Estimated by a model fitted to DFT

estimated r2SCAN predicts that Ti interstitial migration in monoclinic ZrO2 (3+ charge state) has a migration barrier of 2.43 eV.